crystal; symmetry; system; method; remark; result
AgMg(110) on a NaCl(110) substrate; -; -; ML-r2SCAN+rVV10 with HSE06 band edges; -; electron barrier 2.06 eV
TaAs2; Pnma; (102) surface; ML-RPBE; -; adsorption energy of H by RPBE -0.08 eV
Os(0001) on a Ca-terminated CaZrO3(010) substrate; -; -; ML-r2SCAN+rVV10; this method failed a lab check; work of separation 1.24 J/m²
BaTi2O5; Cmce; neutral Ba vacancy, Ba-rich; ML-r2SCAN meta-GGA; -; formation energy 9.55 eV
Ni2B2O5; P-1; -; ML-r2SCAN+U and HSE06; -; electronic permittivity 3.32
hafnium titanium phosphide Hf2TiP2; P4/nmm; -; ML-DFT (PBEsol); -; predicted band gap 0.00 eV
copper titanium selenide CuTi4Se8; F-43m; (110) slab; ML-r2SCAN meta-GGA; -; work function 5.23 eV
SrSc2B2As4Rh8; Cmce; -; ML-r2SCAN meta-GGA; -; formation energy -0.82 eV/atom
VPt3 contact on GaAs(110); -; -; ML-r2SCAN meta-GGA; -; interface energy 0.57 J/m²
ZnTi2N MAX phase; -; -; ML-DFT (PBEsol); -; predicted band gap 0.00 eV
BiIrSe; P213; Br on Se's site; ML-DD-RSH-CAM; further charges may be stable; transition level above valence band (+1/0) 1.07 eV
calcium tin oxide CaSn2O3; Pnma; (010) slab; ML-r2SCAN+rVV10; -; surface energy 0.29 J/m2
chromium titanium oxide CrTiO4; I-4; 300 K; ML-r2SCAN+U; -; isotopically pure lattice thermal conductivity 9.9 W/(m K)
magnesium manganese nickel oxide MgMn2NiO6; Pna21; -; ML-r2SCAN+U; -; shear modulus 87 GPa
melt-quenched amorphous Co0.71Mg0.05B0.24; -; -; ML-r2SCAN meta-GGA; "a learned potential made the glass; the modulus is about 15% above a fully relaxed glass's"; Young's modulus 176 GPa
ordered LiGa0.5Al0.5Se2; P2221; neutral point defect V_Se, Se-rich; ML-r2SCAN meta-GGA; -; formation energy 3.16 eV
corundum-type Mg4Nb2O9(0001) with a hexagonal Ni3N(0001) overlayer; -; -; ML-r2SCAN+rVV10; this method failed a lab check; work of separation 1.01 J/m²
Ta2Si on Ga2AsP(001); -; -; ML-r2SCAN with HSE06 band edges; this method failed a lab check; electron barrier 0.97 eV
LuYGeO5; Pbam; -; ML-r2SCAN+U; -; formation energy -3.24 eV/atom
Bi2MnO4; P42/mbc; -; ML-r2SCAN+U; -; hole mass 6.4 m_e
rubidium gold oxide Rb8Au2O; Cmmm; -; ML-r2SCAN meta-GGA; -; phonon-limited resistivity at 300 K 39.3 μΩ cm
lithium chromate (Li2CrO4); Pmn21; (210) slab; ML-r2SCAN meta-GGA; -; surface energy 0.36 J/m2
ScIr contact on CdSe(000-1); -; -; ML-r2SCAN meta-GGA; -; interface energy -0.01 J/m²
niobium ruthenium antimonide NbRuSb; F-43m; point defect O_Sb, at the allowed chemical potentials that minimize its formation energy; ML-r2SCAN with HSE06 band edges; further charges may be stable; formation energy with Fermi level in mid gap 6.03 eV